A fitted model's guesses for real and hypothetical materials (not calculations):

* amorphous La32Zr30Ta27Si11 oxide: ML-r2SCAN+rVV10 (remark: a learned potential made the glass) formation energy -3.48 eV/atom
* melt-quenched amorphous Al$_{22}$Te$_{78}$: ML-r2SCAN+rVV10 (remark: a learned potential made the glass) formation energy -0.15 eV/atom
* a-As$_{20}$Ni$_{39}$Sn$_{41}$: ML-r2SCAN+rVV10 (remark: a learned potential made the glass) formation energy -0.04 eV/atom
* amorphous Sn73Zr16Si11 oxide: ML-r2SCAN+rVV10 (remark: a learned potential made the glass) formation energy -2.15 eV/atom
* melt-quenched amorphous Ge$_{9}$S$_{23}$Te$_{68}$: ML-r2SCAN+rVV10 (remark: a learned potential made the glass) formation energy 0.04 eV/atom
* melt-quenched amorphous La$_{0.78}$Al$_{0.14}$Sc$_{0.08}$O$_{1.5}$: ML-r2SCAN+rVV10 (remark: a learned potential made the glass) formation energy -3.65 eV/atom
* a-Fe$_{63}$P$_{17}$Ta$_{12}$W$_{8}$: ML-DFT (r2SCAN) (remark: a learned potential made the glass) formation energy -0.06 eV/atom
* amorphous B53W27Ti20 oxide: ML-r2SCAN+rVV10 (remark: a learned potential made the glass) formation energy -2.53 eV/atom